## YPt2Zn4 (No. 136), (3 1 0)-oriented surface
ML-r2SCAN results
E_surf: 1.31 J/m2

## Fr2Ca2GaAgTe5 (No. 160), (01-18)-oriented surface
ML-r2SCAN+rVV10 results
E_surf: 0.35 J/m2

## Ti2Ga3Al (Cmmm), (131) surface
ML-r2SCAN results
E_surf: 1.46 J/m2

## NbW7 (No. 123), (1 0 0)-oriented surface
ML-r2SCAN results
E_surf: 3.49 J/m2